Estimates for ideal, clean interfaces

1. L12 VIr$_3$(111) with a hexagonal Sm(0001) overlayer: surrogate r²SCAN+rVV10 interface separation energy 3.97 J m⁻²
2. trigonal Ti$_6$O(0001) with a bcc Li(111) overlayer: surrogate r²SCAN+rVV10 interface separation energy 1.98 J m⁻²
3. Fm-3m Ni(100) on R-3m B6As(10-11): surrogate r²SCAN+rVV10 (remark: this method failed a lab check: work of separation) interface separation energy 3.43 J m⁻²
4. γ-Sr$_2$GeSe$_4$(010) with a hexagonal PdTe(0001) overlayer: surrogate r²SCAN+rVV10 (remark: this method failed a lab check: work of separation) interface separation energy 0.79 J m⁻²
5. Ca(001) in contact with NiGe(210): surrogate r²SCAN+rVV10 (remark: this method has passed no lab check, and failed one on pairs that react) work of interfacial separation per unit area 2.25 J m⁻²
6. fcc Cu(111) with a cubic Fe$_4$N(100) overlayer: surrogate r²SCAN+rVV10 interface separation energy 3.65 J m⁻²
7. Fm-3m Cu(100) on P63mc ZnS(0001)A: surrogate r²SCAN+rVV10 (remark: this method failed a lab check: work of separation) interface separation energy 1.54 J m⁻²
8. P63/mmc La(0001) on F-43m CdTe(110): surrogate r²SCAN+rVV10 (remark: this method failed a lab check: work of separation) interface separation energy 1.68 J m⁻²
9. hcp Tl(0001) with a fcc Au(111) overlayer: surrogate r²SCAN+rVV10 interface separation energy 1.54 J m⁻²
10. trigonal Rb$_2$PtC$_2$(10-10) with a monoclinic Ni$_5$Ge$_3$(110) overlayer: surrogate r²SCAN+rVV10 (remark: this method failed a lab check: work of separation) interface separation energy 0.66 J m⁻²
11. cubic LuPd(111) with a fcc Al(111) overlayer: surrogate r²SCAN+rVV10 interface separation energy 2.57 J m⁻²
12. hexagonal ScB$_2$(11-20) with a fcc Cu(100) overlayer: surrogate r²SCAN+rVV10 interface separation energy 3.49 J m⁻²
13. monoclinic LaNbO$_4$(22-1) with a trigonal SiTe$_2$(10-10) overlayer: surrogate r²SCAN+rVV10 (remark: this method failed a lab check: work of separation) interface separation energy 0.42 J m⁻²
14. tetragonal ZrO$_2$(001) with a corundum-type Mg$_4$Nb$_2$O$_9$(0001) overlayer: surrogate r²SCAN+rVV10 interface separation energy 1.22 J m⁻²
15. cubic CaS(100) with an orthorhombic SrCaSn(001) overlayer: surrogate r²SCAN+rVV10 interface separation energy 0.59 J m⁻²
16. orthorhombic FeAl$_6$(001) with an orthorhombic Cu$_2$GeTe$_3$(101) overlayer: surrogate r²SCAN+rVV10 interface separation energy 1.71 J m⁻²
17. Li(110) in contact with CoSi(110): surrogate r²SCAN+rVV10 (remark: this method has passed no lab check, and failed one on pairs that react) work of interfacial separation per unit area 2.25 J m⁻²
18. orthorhombic BaAu$_2$P$_4$(001) with a cubic ZnS(110) overlayer: surrogate r²SCAN+rVV10 interface separation energy 0.76 J m⁻²
19. cubic CsPbBr$_3$(100) with an orthorhombic Zr$_3$AlN(021) overlayer: surrogate r²SCAN+rVV10 (remark: this method failed a lab check: work of separation) interface separation energy 1.8 J m⁻²
20. K2PtCl6(111) (Fm-3m) on top of CaI2(0001) (P-3m1): surrogate r²SCAN+rVV10 interface separation energy 0.16 J m⁻²
21. cubic SrTl(111) with a δ-NbN(100) overlayer: surrogate r²SCAN+rVV10 interface separation energy 1.21 J m⁻²
22. orthorhombic GaO$_2$H(100) with a tetragonal Y$_2$BiO$_2$(101) overlayer: surrogate r²SCAN+rVV10 (remark: this method failed a lab check: work of separation) interface separation energy 1.02 J m⁻²
23. tetragonal NbPd$_3$(112) with a cubic CoGa(110) overlayer: surrogate r²SCAN+rVV10 interface separation energy 3.94 J m⁻²
24. Im-3m Fe(100) on P63/mmc ScTe(10-13): surrogate r²SCAN+rVV10 interface separation energy 2.88 J m⁻²